# Properties predicted by machine learning for real and hypothetical materials

Crystal, Functional, Electron barrier [eV]
CaZrO3(001) with an Au(001) overlayer, ML-r²SCAN+rVV10 with HSE06 band edges, 2.58
Al-ended LiAlO2(101) with a TiAl(101) overlayer, ML-r²SCAN+rVV10 with HSE06 band edges, 2.57
K(110) on TiO2(001) (anatase structure), ML-r²SCAN+rVV10 with HSE06 band edges, -0.07
CuPd(110) on YVO4(100) (zircon structure), ML-r²SCAN+rVV10 with HSE06 band edges, 0.57
KCl(001) with a Pt(111) overlayer, ML-r²SCAN+rVV10 with HSE06 band edges, 3.73
Ag(111) on LiCl(001) (rock salt structure), ML-r²SCAN+rVV10 with HSE06 band edges, 3.91
Hf(0001) on SiO2(0001) (quartz structure), ML-r²SCAN+rVV10 with HSE06 band edges, 2.19
Ag(111) on BN(0001) (layered boron nitride structure), ML-r²SCAN+rVV10 with HSE06 band edges, 2.97
KBr(001) with a Be(0001) overlayer, ML-r²SCAN+rVV10 with HSE06 band edges, 3.99
MgCO3(10−14) with a W(110) overlayer, ML-r²SCAN+rVV10 with HSE06 band edges, 2.47
Ir(111) on CaSnO3(001) (orthorhombic perovskite structure), ML-r²SCAN+rVV10 with HSE06 band edges, 1.19
Sn(100) on Li3PO4(010) (lithiophosphate structure), ML-r²SCAN+rVV10 with HSE06 band edges, 4.56
LaScO3(100) with an AgMg(110) overlayer, ML-r²SCAN+rVV10 with HSE06 band edges, 1.85
Ti-ended PbTiO3(100) with an In(101) overlayer, ML-r²SCAN+rVV10 with HSE06 band edges, 0.61
YPO4(100) with a Mo(110) overlayer, ML-r²SCAN+rVV10 with HSE06 band edges, 3.29
MgO(110) with a CuZn(110) overlayer, ML-r²SCAN+rVV10 with HSE06 band edges, 3.05
LiTaO3(10−10) with a Pt(001) overlayer, ML-r²SCAN+rVV10 with HSE06 band edges, 2.17
BaO-ended BaSnO3(001) with a Cu(001) overlayer, ML-r²SCAN+rVV10 with HSE06 band edges, -0.26
Ag(001) on SrMoO4(112) (scheelite structure), ML-r²SCAN+rVV10 with HSE06 band edges, 0.98
BeO(10−10) with a Ni(001) overlayer, ML-r²SCAN+rVV10 with HSE06 band edges, 5.31
ThO2(110) with a Pd(001) overlayer, ML-r²SCAN+rVV10 with HSE06 band edges, 3.66
KMgF3(110) with a CuZn(110) overlayer, ML-r²SCAN+rVV10 with HSE06 band edges, 3.46
B2O3(01−11) with a Re(0001) overlayer, ML-r²SCAN+rVV10 with HSE06 band edges, 3.37
GaPO4(01−12) with a TiN(001) overlayer, ML-r²SCAN+rVV10 with HSE06 band edges, 1.82
BaO(110) with a CuAu(101) overlayer, ML-r²SCAN+rVV10 with HSE06 band edges, 1.22
W(110) on Cu2O(111) (cuprite structure), ML-r²SCAN+rVV10 with HSE06 band edges, 1.02
MgCO3(10−14) with a Zr(0001) overlayer, ML-r²SCAN+rVV10 with HSE06 band edges, 2.02
CoAl(110) on SiO2(110) (rutile structure), ML-r²SCAN+rVV10 with HSE06 band edges, 3.62
Mg(0001) on YOF(0001) (rhombohedral oxyfluoride structure), ML-r²SCAN+rVV10 with HSE06 band edges, 1.80
Zr-ended SrZrO3(101) with a Pt3Sn(111) overlayer, ML-r²SCAN+rVV10 with HSE06 band edges, 2.62
Ta(110) on SrF2(111) (fluorite structure), ML-r²SCAN+rVV10 with HSE06 band edges, 2.54
α-cristobalite-structured SiO2(101) with a Ca(001) overlayer, ML-r²SCAN+rVV10 with HSE06 band edges, 1.95